Calculated results with some random noise added

Crystal; Case; Theory; Binding energy evaluated at mid-gap [eV]
diamond-cubic Ge; nearest-neighbor pair of a Li atom at an interstitial site and Si in place of one Ge atom; approximate HSE06; -0.19